Crystal	Method	Remark	Static relative permittivity
(Hf0.73Sn0.27)O2 glass	ML-r2SCAN meta-GGA	a learned potential made the glass	17.6